Values estimated by a neural network.

When Mg4HgP6 (I4mm) is calculated with ML-r²SCAN, the volume is 22 Å³ per atom.